Estimated by a model fitted to DFT

{"compound": "zinc-blende GaSb", "space_group": "No. 216", "system": "interstitial Au diffusion, +1 charge state", "method": "ML-predicted DFT (r2SCAN)", "migration barrier [eV]": 0.34}
{"compound": "α-Al2O3", "space_group": "R-3c", "system": "Se on O's site next to interstitial Ni", "method": "surrogate hybrid DFT (HSE06)", "remark": "shallow levels aren't counted", "(0/1+) charge transition level above the VBM [eV]": 4.4}
{"compound": "tetragonal SnO", "system": "complex formed by Cl incorporated on the O sublattice and Ti incorporated on the Sn sublattice", "method": "estimated hybrid DFT (HSE06)", "pair binding energy (positive means attraction) for (Cl_O-Ti_Sn)^{1+} formed from Cl_O^{1+} + Ti_Sn^{0} [eV]": 0.08}
{"compound": "2H-MoS2", "space_group": "P63/mmc", "system": "Te on S's site next to a vacancy of Mo", "method": "ML-estimated hybrid DFT (HSE06)", "remark": "shallow levels aren't counted", "(2-/1-) charge transition level above the VBM [eV]": 0.79}
{"compound": "β-Ga2O3", "space_group": "C2/m", "system": "Sc on Ga's site next to interstitial K", "method": "ML-predicted hybrid DFT (HSE06)", "pair binding energy (positive means attraction) for (Sc_Ga-K_i)^{1+} formed from Sc_Ga^{0} + K_i^{1+} [eV]": 0.12}
{"compound": "α-quartz GeO2", "space_group": "No. 152", "system": "complex formed by Al incorporated on the Ge sublattice and F at an interstitial site", "method": "surrogate hybrid DFT (HSE06)", "pair binding energy (positive means attraction) for (Al_Ge-F_i)^{1-} formed from Al_Ge^{1-} + F_i^{0} [eV]": 0.53}
{"compound": "beta-Si3N4", "system": "complex formed by C incorporated on the Si sublattice and C incorporated on the Si sublattice", "method": "estimated hybrid DFT (HSE06)", "pair binding energy (positive means attraction) for (C_Si-C_Si)^{2+} formed from C_Si^{1+} + C_Si^{1+} [eV]": 0.97}
{"compound": "fcc Ag", "space_group": "No. 225", "system": "vacancy-mediated Ta diffusion on the Ag sublattice", "method": "surrogate DFT (r2SCAN)", "migration barrier [eV]": 0.64}
{"compound": "rock-salt MgO", "system": "complex formed by B incorporated on the Mg sublattice and F at an interstitial site", "method": "surrogate hybrid DFT (HSE06)", "pair binding energy (positive means attraction) for EF at the VBM [eV]": 0.9}
{"compound": "ordered ferroelectric HfZrO4", "space_group": "No. 7", "system": "interstitial Fe diffusion, neutral", "method": "surrogate DFT (r2SCAN)", "migration barrier [eV]": 1.11}
{"compound": "zinc-blende GaP", "space_group": "No. 216", "system": "interstitial Mo diffusion, +2 charge state", "method": "surrogate hybrid DFT (HSE06)", "migration barrier [eV]": 1.42}
{"compound": "diamond-cubic Ge", "system": "complex formed by F at an interstitial site and N at an interstitial site", "method": "ML-predicted hybrid DFT (HSE06)", "pair binding energy (positive means attraction) for (F_i-N_i)^{0} formed from F_i^{1-} + N_i^{1+} [eV]": 1.32}
{"compound": "cubic Y2O3", "space_group": "No. 206", "system": "complex formed by Li incorporated on the Y sublattice and Mg incorporated on the Y sublattice", "method": "surrogate hybrid DFT (HSE06)", "remark": "shallow levels aren't counted", "(3-/2-) charge transition level above the VBM [eV]": 1.85}
{"compound": "m-ZrO2", "system": "complex formed by Ge incorporated on the Zr sublattice and In incorporated on the Zr sublattice", "method": "ML-hybrid DFT (HSE06)", "pair binding energy (positive means attraction) for (Ge_Zr-In_Zr)^{0} formed from Ge_Zr^{0} + In_Zr^{0} [eV]": 0.47}
{"compound": "ZrSiO4", "space_group": "No. 141", "system": "complex formed by Ca incorporated on the Si sublattice and Be at an interstitial site", "method": "ML-predicted hybrid DFT (HSE06)", "remark": "shallow levels aren't counted", "(1+/2+) charge transition level above the VBM [eV]": 0.98}
{"compound": "hexagonal La2O3", "space_group": "No. 164", "system": "complex formed by H at an interstitial site and K at an interstitial site", "method": "estimated hybrid DFT (HSE06)", "remark": "shallow levels aren't counted", "(0/2+) charge transition level above the VBM [eV]": 3.21}